Every entry in this file is a machine-learned estimate of what the listed functional would return, not a calculated or measured result. Some random noise has been added.

Next is a single Zr interstitial adjacent to an interstitial W atom in 3C-SiC, where estimated HSE06 puts the neutral complex binding energy at 3.6 eV.
Estimated HSE06 predicts the pair binding energy (neutral charge states, negative if unbound) for the Al_i defect with one Sb atom in place of a host B atom as its nearest neighbour in cubic BN to be about -0.40 eV.
Question: For a defect pair in 3C-SiC with the V_Si defect next to As occupying one Si site, what is the binding energy (cost of moving the two defects far apart, all species neutral) in estimated HSE06? Answer: about 1.8 eV.
We report the estimated HSE06 binding energy for the Si vacancy directly beside one Pt atom in an interstitial position in SiC (P63mc) (remark: all defects neutral) as 9.8 eV.
